Surrogate-model predictions

NaHoS2(0001) deposited on TiO2(101) (I4_1/amd) | surrogate r2SCAN+rVV10 | work of separation per unit area: 0.51 J m-2
VP(10-10) deposited on NaBr(100) | surrogate r2SCAN+rVV10 (remark: this method failed a lab check: work of separation) | work of separation per unit area: 0.23 J m-2
WB2(0001) deposited on hexagonal CdS(10-10) | surrogate r2SCAN+rVV10 (remark: this method failed a lab check: work of separation) | work of separation per unit area: 2.47 J m-2
orthorhombic BaTiO3(010) deposited on ZnGa2O4(110) | surrogate r2SCAN+rVV10 | work of separation per unit area: 2.47 J m-2
Fe3Si(100) deposited on CuAu(101) | surrogate r2SCAN+rVV10 | work of separation per unit area: 3.27 J m-2
YZn(100) deposited on InTe(100) | surrogate r2SCAN+rVV10 | work of separation per unit area: 2.19 J m-2
Nb3Pt(110) deposited on ScB12(110) | surrogate r2SCAN+rVV10 | work of separation per unit area: 5.73 J m-2
Pm-3m Ti3InN(100) on I4/mmm In(101) | surrogate r2SCAN+rVV10 | work of separation per unit area: 2.26 J m-2
Bi2Al4O9(001) deposited on PdS2(001) | surrogate r2SCAN+rVV10 | work of separation per unit area: 0.34 J m-2
1T'-MoTe2(001) deposited on ZnSiO3(110) | surrogate r2SCAN+rVV10 (remark: this method failed a lab check: work of separation) | work of separation per unit area: 0.35 J m-2
BaH2(011) deposited on PdS(110) | surrogate r2SCAN+rVV10 | work of separation per unit area: 1.7 J m-2
CaCN2(01-12) deposited on Ba2ZrS4(001) | surrogate r2SCAN+rVV10 | work of separation per unit area: 0.45 J m-2
Pnma Ni2Ge(100) on Fm-3m Ag(100) | surrogate r2SCAN+rVV10 | work of separation per unit area: 2.1 J m-2
Fm-3m Th(111) on P6/mmm TaB2(0001) | surrogate r2SCAN+rVV10 | work of separation per unit area: 4.09 J m-2
Pn-3m Ag2O(110) on F-43m BAs(110) | surrogate r2SCAN+rVV10 | work of separation per unit area: 1.98 J m-2
TiSi(110) deposited on BaBr2(100) | surrogate r2SCAN+rVV10 (remark: this method failed a lab check: work of separation) | work of separation per unit area: 0.68 J m-2
Pt2Si3(0001) deposited on FePd(001) | surrogate r2SCAN+rVV10 | work of separation per unit area: 3.95 J m-2
Cu2HgGeS4(110) deposited on K2Se(110) | surrogate r2SCAN+rVV10 | work of separation per unit area: 0.75 J m-2
R-3m Cs2O(10-14) on Fm-3m K2Se(110) | surrogate r2SCAN+rVV10 | work of separation per unit area: 0.41 J m-2
SrNb4O6(001) deposited on KDyS2(10-14) | surrogate r2SCAN+rVV10 (remark: this method failed a lab check: work of separation) | work of separation per unit area: 1.28 J m-2
TbHg(100) deposited on TiAlN2(001) [rock salt (100)] | surrogate r2SCAN+rVV10 | work of separation per unit area: 2.34 J m-2
P4/mmm NbRu(110) on P63mc InN(10-10) | surrogate r2SCAN+rVV10 (remark: this method failed a lab check: work of separation) | work of separation per unit area: 3.48 J m-2
SrHfO3(001) deposited on NaCl(100) | surrogate r2SCAN+rVV10 | work of separation per unit area: 0.51 J m-2
Ag3AsSe3(11-20) deposited on BaO2(110) | surrogate r2SCAN+rVV10 | work of separation per unit area: 0.48 J m-2